Approximate values from a learned model for materials that may not exist:

Q: What does ML-r²SCAN give for a neutral Sn vacancy in Pd20Sn13 (C2) (Sn-rich)?
A: The formation energy is 1.7 eV.

Q: What does ML-r²SCAN give for a neutral vacant strontium site (Va_Sr) in orthorhombic PdSr2Zn3 (Fmmm, no. 69) (Sr-rich)?
A: The formation energy is 2.5 eV.